Estimates, from a fitted model

For each compound: ML-estimated atomic volume Ω [Å³ per atom]; ML-estimated bulk modulus [GPa]; ML-estimated formation enthalpy [eV/at.]
K2MgMo2O8, 17.11, 31.1, -2.33
Gd2Bi5F21, 13.91, 65, -2.96
Co3P2H24N12O8, 8.58, 27.4, -0.62
NdAlFePO7, 11.62, 129, -2.94
K2Fe0.2Cu2.8As4O12, 14.56, 40.9, -1.43
Dy6P2Mo, 24.6, 73, -0.75
KMg7Sb4, 27.5, 33.9, -0.51
Ni3BiAs2IO9, 13.84, 78, -1.33